Machine-learning estimates, not calculations

ML-estimated HSE06 gives a nearest-neighbor pair of a Mn atom at an interstitial site and O on the C site in beta-SiC (remark: shallow levels aren't counted) a +3/+2 level relative to the VBM of 0.34 eV.